Surrogate-model predictions

ferroelectric orthorhombic HfO2, Cr-Mg pair (Cr_i–Mg_Hf) | ML-estimated DFT-HSE06 | binding energy (positive if they attract) (Mg_Hf(-2) + Cr_i(+4) → Mg_Hf–Cr_i(+2)): 2.87 eV
alpha-quartz O2Si, defect pair of an interstitial vanadium atom and a Ge substitutional on Si | ML-DFT-HSE06 | binding energy (positive if they attract) (Ge_Si(0) + vanadium_i(+1) → Ge_Si–vanadium_i(+1)): 0.43 eV
orthorhombic F3Y, interstitial N diffusion, 1+ charge state | ML-predicted DFT-r2SCAN | migration barrier: 0.87 eV
corundum Al2O3, interstitial Sn diffusion, 2+ charge state | estimated DFT-r2SCAN | migration barrier: 2.63 eV
GaN, Li-H pair (Li_i–H_i) | surrogate DFT-HSE06 (remark: shallow levels aren't counted) | transition level above valence band (+2/0): 2.21 eV
Ge [Fd-3m], Mg migration by the vacancy mechanism, diamond-cubic, on Ge's site, paired with a vacancy of Ge, charge -2 | ML-predicted DFT-HSE06 | migration barrier: 1.4 eV
sinoite (N2OSi2), Mg-Fe pair (Mg_Si–Fe_Si) | surrogate DFT-HSE06 | binding energy (positive if they attract) (Fermi level at the conduction band's bottom): -2.18 eV
AlN, Sn-As pair (Sn_Al–As_N) | estimated DFT-HSE06 | binding energy (positive if they attract) (Fermi level at the conduction band's bottom): 0.69 eV
zircon-type HfO4Si, interstitial Mn diffusion, 2+ charge state | ML-DFT-r2SCAN | migration barrier: 0.41 eV
4H-CSi, defect pair of a vanadium substitutional on C and a F substitutional on C | estimated DFT-HSE06 | binding energy (positive if they attract) (between neutral defects): 1.9 eV
ceria (CeO2) [Fm-3m], Cd on Ce's site next to Zn on Ce's site | ML-predicted DFT-HSE06 | binding energy (positive if they attract) (between neutral defects): 1.08 eV
zinc-blende GaAs [F-43m], O on As's site next to interstitial Cu | estimated DFT-HSE06 | binding energy (positive if they attract) (Fermi level at the conduction band's bottom): 1.06 eV